Estimates, from a fitted model

Columns: ML-estimated Debye temperature [K]; ML-estimated formation energy [eV/atom]; ML-estimated bulk modulus B [gigapascals]; ML-estimated heat conductivity [W/(m K)]; ML-estimated isotropic shear modulus [GPa]
Ge0.5Sn0.5S | 240 -0.46 39.6 1.09 21
Cr3ZnN | 549 -0.27 196 12.8 120
HoCrGe3 | 276 -0.47 93 4.05 58
KPd2As2 | 209 -0.49 44.8 17.7 19
FeMnCrRhAg | 315 -0.06 124 12.0 61
LaSiNi4 | 357 -0.53 135 18.2 55
LaNi2CN2 | 407 -0.57 155 11.1 68
SrAsPt3 | 188 -0.75 121 11.6 48
ZnNi2.88V0.12N | 336 -0.24 184 13.0 68
La3Sb4Ni3 | 263 -0.96 83 6.0 39
Cd0.79Ni0.21 | 215 -0.03 69 40.4 29
CeCoO4 | 429 -2.47 157 6.2 62
InNi2S2 | 271 -0.49 77 15.1 32
Na4Gd6Sn8O27 | 479 -2.63 158 2.68 79
TmIrSi | 318 -1.12 164 11.0 80
LiMn2Ge2 | 350 -0.23 67 3.37 43